Surrogate-model predictions

formula & functional & remark & ideal work of separation [J m⁻²] \\
\hline
Pm-3m HoHg(111) on P63/mmc Ru2B3(10-11) & ML-r2SCAN+rVV10 & - & 3.38 \\
Pn-3m SiC2N4(100) on Fm-3m GeTe(100) & ML-r2SCAN+rVV10 & - & 0.66 \\
Fm-3m TiN(100) on I4/mmm SrGa4(112) & ML-r2SCAN+rVV10 & - & 1.21 \\
PdF4 (100) covered by Si2N2O (100) & ML-r2SCAN+rVV10 & - & 3.31 \\
Pnma ZrPtGe(100) on Fm-3m LaH2(110) & ML-r2SCAN+rVV10 & - & 2.26 \\
NiGe (011) covered by Rh2P (100) & ML-r2SCAN+rVV10 & - & 3.98 \\
P-3m1 Zr5Te6(11-20) on Pm-3m FeCo(110) & ML-r2SCAN+rVV10 & - & 2.76 \\
Fm-3m Cu(100) on Immm LiC(101) & ML-r2SCAN+rVV10 & this method failed a lab check: work of separation & 1.07 \\